# ML estimates for possibly hypothetical materials

| Formula | Theory | Remark | Effective workfunction Φ_eff [eV] |
|---|---|---|---|
| Y3Ba on amorphous HfO2 | ML-r2SCAN | a learned potential made the glass; this method failed a lab check | 3.23 |
| amorphous SiO2 with a crystalline Al3Ti metal gate | ML-r2SCAN | a learned potential made the glass; this method failed a lab check | 3.88 |